Rough figures, taken from calculations and perturbed at random

GeO2 (P3121), Ru migration by the interstitial mechanism, α-quartz, charge +1, unpaired electrons: 3 by approximate HSE06 => migration barrier (along [0 0 1]) 0.46 eV